Properties predicted by machine learning for known or invented materials

Within ML-r2SCAN+rVV10, monolayer Bi2Te3 on Pt(110) is found to have a unrelaxed work of separation of 2.72 J/m².
Within ML-r2SCAN+rVV10 with HSE06 band edges, Cmcm Sr3Sn2O7(100) on top of F-43m AlAs(110) is found to have a valence offset (film less substrate) of -2.47 eV.
Within ML-r2SCAN+rVV10, Fm-3m YP(100) on Pnma TiB(001) (remark: this method failed a lab check) is found to have a work of separation of 2.26 J/m².
Within an ML model of a learned potential, glassy TiO2/Y2O3-doped SiO2 (9.3 mol% TiO2 and 3.1 mol% Y2O3) is found to have a density of 2.37 g/cm³.
Within ML-r2SCAN with HSE06 band edges, aluminum-site silicon (Si(Al)) in hexagonal AlN (aluminum nitride) (P63mc, no. 186) (at the defect's most favorable μ limit) (remark: further charges may be stable) is found to have a formation energy with Fermi level in mid gap of -0.46 eV.
TiTe on an AlGaN2(0001) substrate was studied in ML-r2SCAN with HSE06 band edges (remark: this method failed a lab check), where its electron barrier equals 0.71 eV.
A neutral silicon vacancy defect (Vac(Si)) in orthorhombic Ca2Ir2Si (Immm, no. 71) (under silicon-rich conditions) was studied in ML-r2SCAN meta-GGA, where its formation energy equals 3.39 eV.
Within ML-r2SCAN meta-GGA, cubic Ag3(SO4)Cl (P-43m, no. 215) is found to have a shear modulus of 7.9 GPa.
Within ML-r2SCAN+rVV10 with HSE06 band edges, a VS2 contact to monolayer ZrS2 (remark: this method failed a lab check) is found to have an electron barrier of 0.59 eV.
Within ML-r2SCAN meta-GGA, orthorhombic SmMg2O4(111) (Cmcm, no. 63) is found to have a work function of 5.43 eV.
cubic Ca6SiO8 (Fm-3m, no. 225) was studied in ML-r2SCAN meta-GGA, where its static dielectric constant equals 11.7.
an Au(111) contact to monolayer ZrS3 was studied in ML-r2SCAN+rVV10 with HSE06 band edges (remark: this method failed a lab check), where its electron barrier equals 0.16 eV.
tetragonal CaScBi (P4/nmm, no. 129) was studied in ML-r2SCAN+rVV10, where its formation energy equals -0.79 eV/atom.
Within ML-BEEF-vdW, on RPBE's structures, orthorhombic Y2Ru2In(110) (Immm, no. 71) is found to have an adsorption energy of CH3 by BEEF-vdW of 0.29 eV.
Within ML-r2SCAN+rVV10, monoclinic CaCo2F8 (C2/m, no. 12) is found to have a hole mass of 11.3 m_e.
Within ML-r2SCAN+rVV10, Sr5Ba3Te8 (R-3m) is found to have a mean electron effective mass of 0.37 m_e.
rhombohedral Sc3Ga4 (R-3, no. 148) was studied in ML-r2SCAN meta-GGA (remark: without LO-TO splitting), where its highest zone-center phonon frequency equals 232 cm-1.
Within ML-r2SCAN+rVV10, Fd-3m ZrMo2(100)/Ia-3 Y2O3(110) (remark: this method failed a lab check) is found to have a work of separation of 2.13 J/m².
Within ML-r2SCAN+rVV10, Tl(0001)/MgF2(110) (remark: this method failed a lab check) is found to have a work of separation of 0.36 J/m².
tetragonal Ag3GePtCl6F5 (P4bm, no. 100) was studied in ML-HSEsol, where its formation energy equals -1.22 eV/atom.
Within ML-r2SCAN+rVV10 with HSE06 band edges, a NiSi2(111) contact to monolayer WSi2N4 (remark: this method failed a lab check) is found to have an electron barrier of 1.47 eV.
Within ML-r2SCAN+U, triclinic Rb13Fe17O32 (P1, no. 1) (for T = 300 K) is found to have an isotopically pure lattice thermal conductivity of 0.91 W/(m K).
amorphous As36Ti32S20Se12 was studied in ML-r2SCAN meta-GGA (remark: a learned potential made the glass), where its static dielectric constant equals 20.7.
Within ML-r2SCAN meta-GGA, rhombohedral K2Sn(SO4)2 (R-3m, no. 166) (remark: without LO-TO splitting) is found to have a highest zone-center phonon frequency of 1167 cm-1.